Machine-learning estimates, not calculations

Calculations on fcc Al(100)/cubic Ta3Al2C(100) with surrogate r2SCAN+rVV10 yield a work of interfacial separation of 3.43 J m⁻².